{"compound": "InPtCa4", "space_group": "C2/c", "method": "ML-r2SCAN meta-GGA", "intraband plasma frequency [eV]": 2.5}
{"compound": "Cu2Mg11S12", "space_group": "P-3m1", "system": "neutral S vacancy, S-rich", "method": "ML-r²SCAN+rVV10", "formation enthalpy [eV]": 4.1}